Estimated by a model fitted to DFT

{"formula": "cuprite Cu2O", "case": "Be(i)(+2)", "xc": "ML-estimated HSE06", "hopping barrier for long-range diffusion [eV]": 0.64}
{"formula": "Al2O3", "sg": "C2/m", "case": "Ta_int(+4), θ-phase", "xc": "surrogate r2SCAN", "migration barrier [eV]": 1.81}
{"formula": "ZnTe", "case": "H atom at an interstitial site, q = +1, zinc-blende", "xc": "surrogate HSE06", "kinetic barrier to long-range diffusion [eV]": 0.5}
{"formula": "InGaZnO4", "case": "Co on interstitial sites, q = +3, ordered crystalline", "xc": "surrogate r2SCAN", "migration energy [eV]": 1.37}
{"formula": "TiSi2", "case": "P_Ti + V_Ti complex, C54", "xc": "ML-predicted r2SCAN", "diffusion barrier [eV]": 3.48}
{"formula": "zinc-blende GaSb", "case": "Cd in interstitial configuration, q = 0", "xc": "ML-estimated r2SCAN", "rate-limiting migration barrier [eV]": 0.67}
{"formula": "β-Si3N4", "case": "As on N moving with a neighbouring V_N carrying total charge -1", "xc": "ML-predicted r2SCAN", "kinetic barrier to long-range diffusion [eV]": 4.87}
{"formula": "BN", "sg": "F-43m", "case": "vacancy-mediated Li diffusion, zinc-blende, on B's site, paired with a vacancy of B, charge -5", "xc": "surrogate r2SCAN", "migration barrier [eV]": 3.11}
{"formula": "CoSi2", "case": "Mo on the Si site paired with a Si vacancy, fluorite-type", "xc": "surrogate r2SCAN", "migration barrier [eV]": 2.15}
{"formula": "rutile SnO2", "case": "interstitially diffusing K in the +1 charge state", "xc": "ML-estimated HSE06", "migration barrier [eV]": 0.42}
{"formula": "ZnSe", "sg": "F-43m", "case": "Si_Zn-V_Zn pair [-2], zinc-blende", "xc": "ML-HSE06", "rate-limiting migration barrier [eV]": 1.76}
{"formula": "ZnS", "sg": "F-43m", "case": "Sn migration by the vacancy mechanism, zinc-blende, on Zn's site, paired with a vacancy of Zn, charge 0", "xc": "ML-estimated r2SCAN", "migration enthalpy [eV]": 1.63}
{"formula": "AlAs", "sg": "F-43m", "case": "nitrogen hopping via vacancies, zinc-blende, on As's site, paired with a vacancy of As, charge +1", "xc": "estimated r2SCAN", "long-range migration barrier [eV]": 2.67}
{"formula": "rhombohedral YOF", "case": "diffusing Au interstitials carrying total charge +3", "xc": "ML-r2SCAN", "activation energy for migration [eV]": 2}
{"formula": "MgO", "sg": "Fm-3m", "case": "B_Mg bound to a nearest-neighbour Mg vacancy in charge state -1, rock-salt", "xc": "surrogate r2SCAN", "kinetic barrier to long-range diffusion [eV]": 2}
{"formula": "Ge", "case": "mobile interstitial C carrying total charge -2, diamond-cubic", "xc": "ML-predicted r2SCAN", "diffusion barrier [eV]": 0.62}